Learned estimates of DFT results for materials that may not exist (not simulated directly).

With ML-r2SCAN+rVV10, we obtain for Na2Ba3O4 (#147) a me* of 0.7 mₑ.